We used a machine-learned model to estimate what the named method would give for every value below; these are not calculations or measurements. Some random noise has been added.

The predicted work of separation for a film of Au (111) on TaSi2 (11-21) with 3/4 ML of Cr at the interface (remark: this method has passed no lab check, and failed one on pairs that react), using ML-predicted r2SCAN+rVV10, is 3.4 J/m2.
With the ML-predicted hybrid DFT (HSE06) functional, the E$_{bind}$ for neutral pair from neutral constituents (positive if bound) for Co on Si's site next to Cr on Ge's site in zinc-blende SiGe (F-43m, an ordered alloy) works out to 1.56 eV.
[ML-predicted DFT (r2SCAN)] The bulk-to-interface transfer energy (dopant energy at the best interface site minus that in the semiconductor) for an interstitial Hf atom at the Ge (100) face beneath a layer of a-TiO2 (remark: an idealized interface; a learned potential made the glass) is -5.19 eV.
Q: What is the ML-predicted hybrid DFT (HSE06) pair binding energy (neutral defects, positive means attraction) for vanadium on Hf's site next to interstitial Pd in HfO2 (Pca21)? A: about 2.41 eV.
Density functional theory with ML-predicted DFT (r2SCAN) puts the relaxed separation work for Pt (111) on Ga-terminated Ti2GaC (0001) with O at a dose of 8.8e14 cm^-2 where the two meet (remark: not checked against measurements) at 2.45 J/m2.
When TiN (001) deposited over 2.6e14 atoms/cm² of B on WB (112) (remark: not checked against measurements) is treated with ML-predicted DFT (r2SCAN), the relaxed separation work (lower of the values for leaving the impurity on the film or on the substrate) is 1.8 J/m2.
The ML-predicted r2SCAN+rVV10 impurity-modified work of separation for the TiAl (101)/baddeleyite-structured HfO2 (-111) junction incorporating Mg at a coverage of 0.15 ML (remark: this method failed a lab check: a work of adhesion's change between two substrates) is about 0.8 J/m2.
